Machine-learning estimates, not calculations

* monoclinic HfO2 [P21/c, monoclinic], Y replacing Hf complexed with an O interstitial (Y(Hf)–O(i)): estimated HSE06 hybrid DFT (remark: shallow levels aren't counted) (−/3−) CTL above the VBM 2.69 eV